## CaCoGe (calcium cobalt germanide) [P4/nmm, tetragonal], Co_Ca–Ca_Co double antisite, charge: 0
ML-r2SCAN results
energy to exchange two nearby atoms: 3.76 eV

## Rb4CdBr6 (rubidium cadmium bromide) [R-3c, rhombohedral], Cd_Rb–Rb_Cd double antisite, charge: 0
ML-r²SCAN+rVV10 results
energy to exchange two nearby atoms: 1.43 eV